Machine-learning estimates, not calculations

crystal	theory	remark	work of separation (WoS) [J/m^2]
cubic YSb(100) on top of tetragonal BPO4(100)	ML-predicted r2SCAN+rVV10	this method failed a lab check: work of separation	0.52